P63/mmc Mg(10-10) on R-3m KNdTe2(10-14) | ML-r²SCAN+rVV10 (remark: this method failed a lab check) | work of separation: 0.55 J m⁻²
Zn<sub>2</sub>SnO<sub>4</sub>(100) (Imma) [spinel (110)] with a LaRh(010) (Cmcm) overlayer | ML-r²SCAN+rVV10 (remark: this method failed a lab check) | work of separation: 2.78 J m⁻²
Fm-3m Co2MnAl(110) on Pnma BaBr2(001) | ML-r²SCAN+rVV10 (remark: this method failed a lab check) | work of separation: 0.66 J m⁻²
Pb<sub>2</sub>O<sub>3</sub>(100) (P2<sub>1</sub>/c) with a Co<sub>2</sub>FeSi(110) (Fm-3m) overlayer | ML-r²SCAN+rVV10 (remark: this method failed a lab check) | work of separation: 1.85 J m⁻²